Values estimated by a neural network for possibly hypothetical materials (not simulated directly).

ML-r²SCAN gives intermetallic SrPdAl (space group Pnma, no. 62) a modulus of rigidity (G) of 24.0 GPa.
ML-r²SCAN predicts that intermetallic La3Mg2Ga6Au (space group R3m, no. 160) has a modulus of rigidity (G) of 38.6 GPa.